About these data: all values are estimated by a machine-learned model of the named method and are neither calculated nor measured. Some random noise has been added.

For a system consisting of substitutional Bi at the interface that Si(001) forms with a-Y2O3 (remark: an idealized interface; a learned potential made the glass), the ML-predicted DFT (r2SCAN) segregation energy (energy change on moving the dopant from inside the semiconductor to its most stable interface site) is -0.4 eV.
ML-predicted DFT (r2SCAN) puts the interface segregation energy (referenced to the dopant inside the semiconductor, negative if the best interface site attracts it) for Bi substituting for Si at the plane of contact between Ta2Co and Si(001) (remark: an idealized interface) at -1.2 eV.
[ML-predicted DFT (r2SCAN)] The energy of segregation (dopant at the optimal interface site minus dopant in the semiconductor) for the O_i defect at the plane of contact between LaS and Ge(001) (remark: an idealized interface) is -3.01 eV.
ML-predicted DFT (r2SCAN) puts the bulk-to-interface segregation energy for a substitutional Ge atom at the interface of Si(111) with an overlayer of Li (bcc) (remark: an idealized interface) at -0.5 eV.
For the dopant segregation energy (best interface site relative to the semiconductor interior, negative if the interface is preferred) of interstitial Pt at the boundary between SiGe(001) and a film of Y3Au2 (remark: an idealized interface), ML-predicted DFT (r2SCAN) yields -2.14 eV.
Evaluating the segregation energy (energy change on moving the dopant from inside the semiconductor to its most stable interface site) for interstitial W at the interface of a-B0.9Hf0.1O1.55 on Si(001) (remark: an idealized interface; a learned potential made the glass) with ML-predicted DFT (r2SCAN) gives about 0.07 eV.
Turning to Ni2Ge on Si(110) with a single Sn atom replacing Si at the interface (remark: an idealized interface), the ML-predicted DFT (r2SCAN) segregation energy (dopant energy at the best interface site minus that inside the semiconductor) amounts to about -0.59 eV.
